Rough figures, taken from calculations and perturbed at random.

The predicted valence-band offset (WTeSe minus BN) for a boron nitride/WTeSe heterobilayer (remark: this method failed a lab check: barrier for holes), using approximate r²SCAN+rVV10 with HSE06 band edges, is 1.44 eV.
With the approximate r²SCAN+rVV10 with HSE06 band edges functional, the valence-band offset (SnSb2Te4 minus WS2) for WS2 on SnSb2Te4 (remark: this method failed a lab check: barrier for holes) works out to about 1.15 eV.
For a lanthanum oxyiodide/molybdenum ditelluride heterobilayer (remark: this method failed a lab check: barrier for holes), we find the approximate r²SCAN+rVV10 with HSE06 band edges valence-band offset (MoTe2 minus LaOI) to be about 1.87 eV.
The valence-band offset (WS2 minus MoSSe) that approximate r²SCAN+rVV10 with HSE06 band edges assigns to MoSSe on WS2 (remark: this method failed a lab check: barrier for holes) is about -0.62 eV.
In approximate r²SCAN+rVV10 with HSE06 band edges, the valence-band offset (GaS minus MoSeTe) associated with a MoSeTe/gallium(II) sulfide heterobilayer (remark: this method failed a lab check: barrier for holes) is about -2.1 eV.
As for MoSTe on WSi2N4 (remark: this method failed a lab check: barrier for holes), the valence-band offset (WSi2N4 minus MoSTe) with approximate r²SCAN+rVV10 with HSE06 band edges comes out at about -0.82 eV.
For a lead iodide/zirconium triselenide heterobilayer (remark: this method failed a lab check: barrier for holes), we find the approximate r²SCAN+rVV10 with HSE06 band edges valence-band offset (ZrSe3 minus PbI2) to be 0.99 eV.
